Estimates from a network trained on simulations for possibly hypothetical materials (not calculations)

When interstitial H (H_i) in monoclinic Cu2HgGeSeS3 (Cm, no. 8) is calculated with ML-HSE06 (remark: further charges may be stable), the (+1/0) defect level above the top of the valence band is 0.93 eV.
We ran ML-r2SCAN+rVV10 on orthorhombic CsFrHBr3 (Cmcm, no. 63) and found that its estimated bandgap energy is 4.56 eV.
When hexagonal Zn2BeO3 (P63mc, no. 186) is calculated with ML-r2SCAN+U (remark: without LO-TO splitting), the maximum zone-center phonon frequency (no LO-TO splitting) is 760 cm⁻¹.
When TaNi3 (001) on a GaAs (110) substrate is calculated with ML-r2SCAN+rVV10 (remark: this method failed a lab check), the ideal work of separation is 2.44 J m-2.
We ran ML-r2SCAN on an AuPb2 contact to O-terminated diamond (100) and found that its interfacial energy σ is -1.42 J m-2.
When Ti2Bi3Pd5C4 (P-42m) is calculated with ML-r2SCAN, the estimated bandgap energy is 0.00 eV.
We ran ML-HSE06 on a Cl vacancy (VCl) in cubic Rb2PdCl6 (Fm-3m, no. 225) (remark: further charges may be stable) and found that its (0/-1) defect level above the top of the valence band is 2.62 eV.
We ran ML-r2SCAN with HSE06 band edges on Nb3Sb on AlGaN2(10-10) (remark: this method failed a lab check) and found that its barrier height ΦBn is 1.75 eV.
When tetragonal Sr4Bi2O (I4mm, no. 107) is calculated with ML-HSE06 with spin–orbit coupling, the mh is 0.310 m₀.
We ran ML-HSE06 with spin–orbit coupling on the AlAs0.5Sb0.5/In0.4375Al0.5625As interface grown on In0.3125Al0.6875As0.4375Sb0.5625(001) (remark: this method failed a lab check) and found that its valence band offset (AlAs0.5Sb0.5 relative to In0.4375Al0.5625As) is 0.15 eV.
When Si2CN4 (100) deposited on Ag2SeO4 (001) is calculated with ML-r2SCAN+rVV10 with HSE06 band edges, the valence band offset (Si2CN4 relative to Ag2SeO4) is -0.09 eV.
When a film of Mn2Au (001) on cubic CdS (100) is calculated with ML-r2SCAN+rVV10 with HSE06 band edges (remark: this method failed a lab check), the barrier height ΦBn is 0.51 eV.
When monoclinic FeScGaAlN4 (P21, no. 4) is calculated with ML-r2SCAN, the effective mass of electrons is 9.0 m₀.
We ran ML-r2SCAN+rVV10 on the Tl (0001)/Ti-terminated Ti2SnC (0001) (211 MAX type) interface (remark: this method failed a lab check) and found that its ideal work of separation is 2.46 J m-2.
When tetragonal Zn3Fe6Mo4W2N12 (I-4, no. 82) is calculated with ML-PBEsol, the G-modulus is 100 GPa.
When Bi2O2S (011) on a tetragonal PbTiO3 (100) substrate is calculated with ML-r2SCAN+rVV10 (remark: this method failed a lab check), the ideal work of separation is 0.99 J m-2.
We ran an ML model of a dielectric-dependent hybrid with spin–orbit coupling on the Ca0.5Pb0.5SnO3/KTa0.5Nb0.5O3 interface grown on PbZr0.75Sn0.25O3(001) (remark: this method failed a lab check) and found that its conduction band offset (KTa0.5Nb0.5O3 relative to Ca0.5Pb0.5SnO3) is -0.52 eV.
We ran ML-r2SCANh on SrZn2Ga2N4 (Cm) and found that its ε(0) is 16.3.
We ran ML-r2SCAN on MnPd3Bi2 (P4/mmm) and found that its plasma energy ħω_p is 4.90 eV.
When a CoGa3 contact to InGaP2 (001) is calculated with ML-r2SCAN, the interfacial energy σ is 0.73 J m-2.
We ran ML-r2SCAN on BeSr on amorphous Al2O3 with 4.5 O/nm² between them (remark: a learned potential made the glass; this method failed a lab check) and found that its effective workfunction Φ_eff is 3.12 eV.
We ran ML-r2SCAN+rVV10 with HSE06 band edges on a film of TiN (100) on CaZrO3 (100) (remark: this method failed a lab check) and found that its barrier height ΦBn is 1.07 eV.
When the (001) surface of Ba2Zn5Al3 (P-4m2) is calculated with an ML model of the study of adsorption in HSE06+D4 (starting from r2SCAN's structures), the H* adsorption energy ΔE_ads (hybrid DFT, HSE06+D4) is -0.33 eV.
When a-B0.67Al0.23Si0.1Ox is calculated with ML-r2SCAN+rVV10 (remark: a learned potential made the glass), the gravimetric density is 2.08 g cm⁻³.